Machine-learning estimates, not calculations

ML-r2SCAN+rVV10 run on Pnma SrZnO2(001) with a Pm-3m BaMoO3(100) overlayer (remark: this method failed a lab check: work of separation) finished: W_sep = 1.8 J/m^2
ML-r2SCAN+rVV10 run on P6/mmm LaZn5(11-21) with a C2/m TaSb2(10-1) overlayer finished: W_sep = 1.6 J/m^2
ML-r2SCAN+rVV10 run on P-6m2 NbN(10-10) with a R-3m PtCoO2(0001) overlayer finished: W_sep = 4.4 J/m^2
ML-r2SCAN+rVV10 run on Cmcm TaB(111) with a P4/mbm Ta3B2(100) overlayer finished: W_sep = 5.1 J/m^2
ML-r2SCAN+rVV10 run on P4_12_12 SiO2(101) with a P-3m1 SiTe2(0001) overlayer (remark: this method failed a lab check: work of separation) finished: W_sep = 0.9 J/m^2
ML-r2SCAN+rVV10 run on R-3m Ba3P2O8(0001) with an I4/mmm Rb2HgO2(001) overlayer finished: W_sep = 0.4 J/m^2
ML-r2SCAN+rVV10 run on Sc(0001) deposited on Ta2C(0001) (anti-CdI2 structure) (remark: this method has passed no lab check, and failed one on pairs that react) finished: W_sep = 4.1 J/m^2
ML-r2SCAN+rVV10 run on K(110) on K-ended KMgF3(001) (cubic perovskite structure) (remark: this method failed a lab check: a work of adhesion's change between two substrates) finished: W_sep = 0.2 J/m^2
ML-r2SCAN+rVV10 run on Aea2 Si2CN4(100) with a Pbcn V2C(010) overlayer (remark: this method failed a lab check: work of separation) finished: W_sep = 2.6 J/m^2
ML-r2SCAN+rVV10 run on P6_3/mmc Tl(10-11) with a Pm-3n Mo3Ge(111) overlayer finished: W_sep = 2.2 J/m^2
ML-r2SCAN+rVV10 run on I4/mmm MoSi2(001) on P63/mmc MnSb(10-11) finished: W_sep = 2.2 J/m^2
ML-r2SCAN+rVV10 run on P-3m1 ZrTe2(0001) with a Fm-3m LaBi(100) overlayer finished: W_sep = 0.6 J/m^2
ML-r2SCAN+rVV10 run on R-3m NiBr2(0001) with a P-3m1 MgCl2(0001) overlayer finished: W_sep = 0.2 J/m^2
ML-r2SCAN+rVV10 run on Fm-3m NaCl(100) with a Pm-3m YAg(110) overlayer (remark: this method failed a lab check: work of separation) finished: W_sep = 0.4 J/m^2
ML-r2SCAN+rVV10 run on P6_3/mmc Ti2GaC(0001) with a P-3m1 Ta2C(0001) overlayer finished: W_sep = 5.6 J/m^2
ML-r2SCAN+rVV10 run on R-3m NaRhO2(10-14) with a P2_1/m ZrTe3(001) overlayer (remark: this method failed a lab check: work of separation) finished: W_sep = 0.8 J/m^2
ML-r2SCAN+rVV10 run on Ru(0001) on Sn-ended SrSnO3(010) (orthorhombic perovskite structure) (remark: this method failed a lab check: a work of adhesion's change between two substrates) finished: W_sep = 2.3 J/m^2
ML-r2SCAN+rVV10 run on Na(110) deposited on Li2SiO3(100) (lithium metasilicate structure) (remark: this method failed a lab check: a work of adhesion's change between two substrates) finished: W_sep = 0.3 J/m^2
ML-r2SCAN+rVV10 run on Fm-3m Co(110) on Cmm2 V2MoO8(010) (remark: this method failed a lab check: work of separation) finished: W_sep = 2.4 J/m^2
ML-r2SCAN+rVV10 run on P4/mmm FePd(001) on Fm-3m GeTe(110) (remark: this method failed a lab check: work of separation) finished: W_sep = 1.9 J/m^2
ML-r2SCAN+rVV10 run on Fm-3m NiO(100) with a P4/nmm LaOBr(001) overlayer finished: W_sep = 0.5 J/m^2
ML-r2SCAN+rVV10 run on Fm-3m Ag(111) with a Fd-3m YIr2(100) overlayer finished: W_sep = 2.6 J/m^2
ML-r2SCAN+rVV10 run on Ag(001) deposited on ZrO2(210) (polar orthorhombic hafnia structure) (remark: this method failed a lab check: a work of adhesion's change between two substrates) finished: W_sep = 0.9 J/m^2
ML-r2SCAN+rVV10 run on P-3m1 PdTe2(0001) on P-3m1 La2O3(01-11) (remark: this method failed a lab check: work of separation) finished: W_sep = 0.5 J/m^2
ML-r2SCAN+rVV10 run on Pm-3m TiRe(100) on R-3m Ti8C5(0001) finished: W_sep = 5.8 J/m^2
ML-r2SCAN+rVV10 run on P6_3/mmc Zn(0001) with a Fm-3m HfN(100) overlayer finished: W_sep = 1.8 J/m^2
ML-r2SCAN+rVV10 run on P6_3/mmc LiO(0001) with an I4/mmm Sr2TiO4(110) overlayer finished: W_sep = 0.9 J/m^2
ML-r2SCAN+rVV10 run on P-3m1 Pr2O3(0001) with a P6_3/mmc Ti2GaN(0001) overlayer (remark: this method failed a lab check: work of separation) finished: W_sep = 2.1 J/m^2
ML-r2SCAN+rVV10 run on I-4 ZnIn2Se4(100) with an I4mm Pb2ZrTiO6(110) [perovskite (100)] overlayer finished: W_sep = 0.3 J/m^2
ML-r2SCAN+rVV10 run on I4_1/amd Mo2N(100) with a Fm-3m Au(100) overlayer finished: W_sep = 3.1 J/m^2
ML-r2SCAN+rVV10 run on F-43m VFeSb(110) with a Fm-3m NaBr(100) overlayer finished: W_sep = 0.5 J/m^2
ML-r2SCAN+rVV10 run on P6_3/mmc WSe2(0001) with a Pm-3m FeNi3(111) overlayer (remark: this method failed a lab check: work of separation) finished: W_sep = 1.1 J/m^2